ML estimates for possibly hypothetical materials (not first-principles results)

With ML-r²SCAN+rVV10 with HSE06 band edges, we obtain for the tetragonal lanthanum copper oxysulfide (001)/hexagonal boron nitride (0001) heterojunction a conduction offset (film less substrate) of -0.31 eV. With ML-r²SCAN, we obtain for orthorhombic Li$_2$ZnN$_2$H$_2$ (Pbcn) a hole polaron mass of 2.57 m_e. Calculations on SrYAgSe3 (P21/m) with ML-HSE06 yield an estimated least direct gap of 1.73 eV. Calculations on tetragonal Zr$_{24}$Ta$_3$TiIn$_3$Bi (I$\bar{4}$) with ML-r²SCAN yield an interband ε2 (3 eV) of 15.1.